README: all listed values are machine-learned estimates of what the stated method would give and should not be cited as calculations or measurements. Some random noise has been added.

The entry for Ni at an interstitial site paired with substitutional Bi on the Ge site at nearest-neighbour distance in Ge records the ML-HSE06 binding energy (drop in energy from two distant neutral defects to one neutral pair) as 0.14 eV.
The ML-HSE06 functional places the binding energy (drop in energy from two distant neutral defects to one neutral pair) for an extra Cu atom on the monolayer as a nearest neighbour of the Mo adatom in monolayer MoTe2 at about 2.2 eV.
Question: For a single Zn interstitial where MoN (rock salt) meets Si(001) (remark: an idealized interface), what is the interface segregation energy in ML-r2SCAN? Answer: about -1.6 eV.
The predicted minimum segregation energy (interface minus semiconductor interior, at the most favourable site) for Co at an interstitial site where RhSi (FeSi type) meets SiGe(001) (remark: an idealized interface), using ML-r2SCAN, is -2.2 eV.
The ML-HSE06 data give the pairwise binding energy for Cd occupying one Al site and Br substituting for As in adjacent positions in the zinc-blende AlAs lattice (remark: all defects neutral) as about 2.3 eV.
